At the ML-HSE06 with spin–orbit coupling level, In0.1875Al0.125Ga0.6875As/InAs0.9375Sb0.0625 on InP(110) (remark: this method failed a lab check) shows a conduction band step from In0.1875Al0.125Ga0.6875As to InAs0.9375Sb0.0625 of -0.20 eV.